{"formula": "YCoSiN", "sg": "P4/nmm", "xc": "ML-OFR2", "density of states at the Fermi energy [per eV per atom]": 0.374}